Estimated by a model fitted to DFT

a hexagonal TiSe(10-10)/SnSe(100) (Pnma) stack was studied in estimated r2SCAN+rVV10 (remark: this method failed a lab check: work of separation), where its work of separation equals 0.29 J/m².
Within estimated r2SCAN+rVV10, a hexagonal BaAg₅(10-10)/hexagonal AlB₂(10-11) stack is found to have a work of separation of 1.56 J/m².
Pm-3m MgPd(100) on Fm-3m ZrO2(111) was studied in estimated r2SCAN+rVV10 (remark: this method failed a lab check: work of separation), where its work of separation equals 1.39 J/m².
a tetragonal Sn(110)/hexagonal MoP(10-11) stack was studied in estimated r2SCAN+rVV10, where its work of separation equals 2.65 J/m².
P63/mmc PtSb(10-11) on Cmce Ga(100) was studied in estimated r2SCAN+rVV10, where its work of separation equals 2.04 J/m².
Within estimated r2SCAN+rVV10, an orthorhombic PtGe(011)/orthorhombic PdGe(011) stack is found to have a work of separation of 2.52 J/m².
an orthorhombic PtSi(011)/bct In(101) stack was studied in estimated r2SCAN+rVV10, where its work of separation equals 1.63 J/m².
Within estimated r2SCAN+rVV10, La(001) on a ZrO₂(001) (baddeleyite structure) substrate (remark: this method failed a lab check: a work of adhesion's change between two substrates) is found to have a work of separation of 1.94 J/m².